Machine-learning estimates, not calculations

Compound; System; Theory; Pairing energy for neutral pair from neutral constituents (energy released on pairing) [eV]
c-BN; Ti_B-C_B complex; ML-estimated HSE06; 1.47